Estimates, from a fitted model

# ML-estimated relative permittivity; ML-estimated modulus of compression [GPa]; ML-estimated Debye temperature [K]; ML-estimated total thermal conductivity [W/(cm K)]
silver metaborate is 7.5 65 280 0.029
cubic dysprosium niobium oxide (Dy$_2$Nb$_2$O$_7$) (Fd-3m) is 33.3 178 460 0.020
cesium rubidium manganese telluride (Cs$_{1.8}$Rb$_{0.2}$MnTe$_2$) is 7.9 15.7 120 0.0064
Ba2TaEuO6 is 36.1 132 360 0.031
samarium titanium niobium oxide (SmTiNbO$_6$) is 33.5 145 480 0.021
YbSiTaO$_6$ is 16.7 157 460 0.040
rubidium titanium bismuth oxide (RbTi$_2$BiO$_6$) is 94 87 380 0.016
GeH$_6$O$_8$S is 5.8 30.4 390 0.014